# Properties predicted by machine learning for real and hypothetical materials

We ran ML-HSE06 on a learned potential's paths on Rb migration by the vacancy mechanism in RbUO2(SbO3)3 (C2/c) (charge: 1, path: the easiest) and found that its migration barrier is 1.80 eV.

We ran ML-r2SCAN+rVV10 on tetragonal MnIr(112)/orthorhombic perovskite GdGaO₃(001) (remark: this method failed a lab check) and found that its work of separation is 2.22 J/m².